ML-r²SCAN, quasi-harmonic to first order gives the lithium cobalt tin oxide Li<sub>2</sub>CoSn<sub>3</sub>O<sub>8</sub> in #166 an average linear CTE at 300 K (r2SCAN) of 9.5 10⁻⁶/K.